Estimates for ideal, clean interfaces

According to estimated r2SCAN+rVV10, orthorhombic Mo2C(010)/monoclinic Nb2Se(001) has an ideal work of separation (W_sep) of 2.77 J m-2.

According to estimated r2SCAN+rVV10, β-Mn-type Mo3Al2C(100)/cubic KCl(100) (remark: this method failed a lab check: work of separation) has an ideal work of separation (W_sep) of 0.54 J m-2.

At the estimated r2SCAN+rVV10 level, Pmmn Ag3Sn(001) on P-3m1 Ba3MgNb2O9(0001) (remark: this method failed a lab check: work of separation) shows an ideal work of separation (W_sep) of 1.01 J m-2.

At the estimated r2SCAN+rVV10 level, CsCl-type TiTc(111)/monoclinic Sc2Si2O7(110) (remark: this method failed a lab check: work of separation) shows an ideal work of separation (W_sep) of 1.59 J m-2.

At the estimated r2SCAN+rVV10 level, Ir(001) on PtSi(011) (MnP structure) (remark: this method has passed no lab check, and failed one on pairs that react) shows a separation work of 4.39 J m-2.

According to estimated r2SCAN+rVV10, monoclinic Ta2O5(110)/cubic BP(110) has an ideal work of separation (W_sep) of 0.83 J m-2.

At the estimated r2SCAN+rVV10 level, hexagonal HfB2(0001)/cubic YMg(100) shows an ideal work of separation (W_sep) of 4.29 J m-2.

At the estimated r2SCAN+rVV10 level, Pnnm FeSe2(101) on Fd-3m MgAl2O4(100) shows an ideal work of separation (W_sep) of 1.36 J m-2.

At the estimated r2SCAN+rVV10 level, tetragonal Ba2ZnN2(001)/tetragonal ZnSnP2(110) shows an ideal work of separation (W_sep) of 0.95 J m-2.

At the estimated r2SCAN+rVV10 level, orthorhombic Cu3Sn(100)/tetragonal Sn(110) shows an ideal work of separation (W_sep) of 1.49 J m-2.

According to estimated r2SCAN+rVV10, trigonal Sb2Te(0001)/tetragonal CuAlS2(110) (remark: this method failed a lab check: work of separation) has an ideal work of separation (W_sep) of 0.36 J m-2.

According to estimated r2SCAN+rVV10, Pm-3m ThRh3(100) on I4/mcm Hf2Si(101) has an ideal work of separation (W_sep) of 5.44 J m-2.

According to estimated r2SCAN+rVV10, cubic PtAl(111)/α-Ta(110) has an ideal work of separation (W_sep) of 4.35 J m-2.

At the estimated r2SCAN+rVV10 level, TaN(11-20) (P-6m2)/SiO2(101) (P41212) (remark: this method failed a lab check: work of separation) shows an ideal work of separation (W_sep) of 2.68 J m-2.

At the estimated r2SCAN+rVV10 level, the NaTaO3(001)/Cu3Au(111) interface (remark: this method failed a lab check: a work of adhesion's change between two substrates) shows a separation work of 0.77 J m-2.

At the estimated r2SCAN+rVV10 level, hexagonal ScB2(10-11)/tetragonal Sn(100) shows an ideal work of separation (W_sep) of 1.83 J m-2.

According to estimated r2SCAN+rVV10, orthorhombic CuTe(001)/body-centered cubic Nb(110) has an ideal work of separation (W_sep) of 2.11 J m-2.

At the estimated r2SCAN+rVV10 level, tetragonal BaO2(001)/monoclinic Sc2Si2O7(110) shows an ideal work of separation (W_sep) of 0.65 J m-2.

At the estimated r2SCAN+rVV10 level, tetragonal Ni3P(110)/trigonal Sb2Te(0001) shows an ideal work of separation (W_sep) of 1.18 J m-2.

According to estimated r2SCAN+rVV10, rhombohedral SbI3(0001)/trigonal BeF2(10-11) has an ideal work of separation (W_sep) of 0.19 J m-2.

At the estimated r2SCAN+rVV10 level, the BiOCl(001)/In(101) interface (remark: this method failed a lab check: a work of adhesion's change between two substrates) shows a separation work of 0.35 J m-2.

According to estimated r2SCAN+rVV10, cubic Pd16S7(110)/NaCl-type TbTe(100) has an ideal work of separation (W_sep) of 2.12 J m-2.

At the estimated r2SCAN+rVV10 level, hexagonal WN(0001)/B2 TbZn(110) shows an ideal work of separation (W_sep) of 4.36 J m-2.

At the estimated r2SCAN+rVV10 level, Fm-3m Fe3Si(110) on Pna21 ZnGeN2(100) (remark: this method failed a lab check: work of separation) shows an ideal work of separation (W_sep) of 2.33 J m-2.

At the estimated r2SCAN+rVV10 level, Fm-3m CoSi2(110) on Cmcm NiB(111) shows an ideal work of separation (W_sep) of 3.39 J m-2.

At the estimated r2SCAN+rVV10 level, Pnma YCuS2(100) on F-43m HfPdSn(100) shows an ideal work of separation (W_sep) of 1.2 J m-2.

According to estimated r2SCAN+rVV10, Pnma ZrPtGe(001) on F-43m AlP(111)B (remark: this method failed a lab check: work of separation) has an ideal work of separation (W_sep) of 2.48 J m-2.

According to estimated r2SCAN+rVV10, body-centered cubic V(110)/CuAu-type NbIr(110) has an ideal work of separation (W_sep) of 5.77 J m-2.

According to estimated r2SCAN+rVV10, cubic Fe3O4(100)/monoclinic Li3TaO4(001) (remark: this method failed a lab check: work of separation) has an ideal work of separation (W_sep) of 1.96 J m-2.

According to estimated r2SCAN+rVV10, body-centered cubic V(111)/hexagonal Mg(0001) has an ideal work of separation (W_sep) of 2.45 J m-2.

At the estimated r2SCAN+rVV10 level, Fdd2 Y3Ge5(001) on I4/mmm Pa(101) shows an ideal work of separation (W_sep) of 2.85 J m-2.

According to estimated r2SCAN+rVV10, the KBr(001)/Hf(0001) interface (remark: this method failed a lab check: a work of adhesion's change between two substrates) has a separation work of 0.51 J m-2.